- SrTb2O4 (Pnma): ML-r2SCAN valence-band hole effective mass 3.1 m0
- Al3SmO6 (Ibam), H in an interstitial position: an ML model of the study of a defect (r2SCAN, against HSE06's band edges) (remark: further charges may be stable) defect formation enthalpy at mid-gap E_F under the growth conditions most favourable to the defect 1.3 eV
- Ac4TeSeN2O (C2/m): ML-r2SCAN+rVV10 formation energy -2.3 eV per atom
- Hf2SiSe6 (C2/m): ML-r2SCAN+rVV10 predicted bandgap energy 0.5 eV
- Nb2CBr2 (P-3m1), (0001) surface: ML-r2SCAN+D4 surface energy 0.1 J/m^2
- amorphous Sb52As11Hf37: ML-r2SCAN+rVV10 (remark: a learned potential made the glass) density 9.2 g/cm^3
- Pb2ZnBa2O7 (P-42_1m), neutral O vacancy, O-rich conditions: ML-r2SCAN formation enthalpy 1.3 eV
- AlPdRh (P-62m): ML-r2SCAN shear modulus μ 60 GPa
- P21/c Mg3P2O8(011) on F-43m GaAs(111)B: ML-r2SCAN+rVV10 with HSE06 band edges valence band discontinuity ΔE_v (positive if higher in Mg3P2O8) -4.4 eV
- CoSc4Na12Sb7Te24 (Pc), (230) surface: ML-r2SCAN+rVV10 surface energy 0.4 J/m^2
- Pd3CuTa7C10 (Cm), (211) surface: an ML model of the study of adsorption in HSE06+D4 (starting from r2SCAN's structures) ΔE_H* (HSE06+D4) -0.5 eV
- Zr5Te4 (I4/m), (110) surface: ML-RPBE RPBE-calculated hydrogen adsorption energy ΔE_H* -0.4 eV
- RhGa/O-terminated diamond (110) contact: ML-r2SCAN with HSE06 band edges (remark: this method failed a lab check) n-type Schottky barrier 3.8 eV
- PuSrN2 (R-3m), (01-12) surface: ML-r2SCAN surface energy 0.9 J/m^2
- amorphous Sb-Te-Ge (41 at.% Te and 17 at.% Ge, balance Sb): ML-r2SCAN+rVV10 (remark: a learned potential made the glass) Young's modulus E 26 GPa
- Li2MgSiSe4 (I-4): ML-r2SCAN electron band mass 0.7 m0